Values estimated by a neural network for possibly hypothetical materials (not first-principles results)

[ML-DFT-r2SCAN] CaPtAl2 in Cmcm, #63: reflectance at 550 nm = 46.7 %
[ML-DFT-r2SCAN] Si2W3Al in C2/m, #12: reflectance at 550 nm = 48.2 %
[ML-DFT-r2SCAN] Y3Ca3PdAu2 in P-1: reflectance at 550 nm = 58.7 %
[ML-DFT-r2SCAN] Ca5Cu4As in P4/mmm, #123: reflectance at 550 nm = 53.1 %
[ML-DFT-r2SCAN] MnNi3Al4 in Cmmm, #65: reflectance at 550 nm = 46.7 %
[ML-DFT-r2SCAN] La5Al2Sn in I4/mcm, #140: reflectance at 550 nm = 54.2 %
[ML-DFT-r2SCAN] Ba2Ni3CuGe4 in P-4m2, #115: reflectance at 550 nm = 49.5 %
[ML-DFT-r2SCAN] Mn3Pt7 in C2/m, #12: reflectance at 550 nm = 60.9 %
[ML-DFT-r2SCAN] CaScPd10 in Pmmm, #47: reflectance at 550 nm = 62.1 %
[ML-DFT-r2SCAN] Zr6CoGa in I4/mmm, #139: reflectance at 550 nm = 57.4 %
[ML-DFT-r2SCAN] SrNi4Si12 in Pmma, #51: reflectance at 550 nm = 57.8 %
[ML-DFT-r2SCAN] PbTaSe2 in P-6m2, #187: reflectance at 550 nm = 38.5 %
[ML-DFT-r2SCAN] Zr9Ti2WO4 in C2/m: reflectance at 550 nm = 53.7 %
[ML-DFT-r2SCAN] silver bismuth selenide in I41/amd, #141: reflectance at 550 nm = 56.0 %
[ML-DFT-r2SCAN] Ir8ZnSi2 in C2/m, #12: reflectance at 550 nm = 62.7 %
[ML-DFT-r2SCAN] Y6Mg5Au in Cmmm: reflectance at 550 nm = 53.0 %
[ML-DFT-r2SCAN] Sr2SNi4Tl2 in I4/mmm, #139: reflectance at 550 nm = 47.8 %
[ML-DFT-r2SCAN] SrCo4As2 in P42/mnm: reflectance at 550 nm = 55.1 %
[ML-DFT-r2SCAN] Lu3Ge4 in Cmcm, #63: reflectance at 550 nm = 52.4 %
[ML-DFT-r2SCAN] Nb12Cu3Al in P4/mmm, #123: reflectance at 550 nm = 62.2 %
[ML-DFT-r2SCAN] TiNi21Ge25RuRh3 in P2/m: reflectance at 550 nm = 53.3 %
[ML-DFT-r2SCAN] La3Y3Co14Si3B2 in P-3m1, #164: reflectance at 550 nm = 53.2 %
[ML-DFT-r2SCAN] Ta4Nb4SiC6 in R-3, #148: reflectance at 550 nm = 54.6 %
[ML-DFT-r2SCAN] Pt3Ge2 in Cmcm, #63: reflectance at 550 nm = 52.8 %
[ML-DFT-r2SCAN] Mn2PdGe in P4/mmm, #123: reflectance at 550 nm = 52.6 %
[ML-DFT-r2SCAN] Si4As5 in I4/mmm: reflectance at 550 nm = 44.0 %
[ML-DFT-r2SCAN] Ra6Si2Bi in Immm: reflectance at 550 nm = 38.6 %
[ML-DFT-r2SCAN] Zr5Sb in Cmmm: reflectance at 550 nm = 52.7 %
[ML-r2SCAN+U] Y6Al2ON in Fm-3m, #225: reflectance at 550 nm = 57.7 %
[ML-DFT-r2SCAN] V2NiGe in Amm2: reflectance at 550 nm = 54.7 %
[ML-DFT-r2SCAN] Hf2Cu4Pd2B in I4/mmm, #139: reflectance at 550 nm = 50.6 %
[ML-r2SCAN+rVV10] BaCaZr2Bi12 in Ama2: reflectance at 550 nm = 61.6 %